LuScO3 [Pnma] was studied in ML-r2SCAN, where its electron effective mass equals 2.9 electron masses. Within ML-HSE06, the (11-1) facet of SrV4O9 [P2/c] (from the bulk band edges) is found to have an ionization energy of 6.95 eV. Within ML-r2SCAN, a neutral B vacancy in Ti2MnB2 [P4/mbm] (B-rich) is found to have a formation energy of 3.25 eV. Fe(110) in contact with Ga2O3(100) (β-gallia structure) was studied in ML-r2SCAN+rVV10 with HSE06 band edges, where its electron barrier equals 0.34 eV.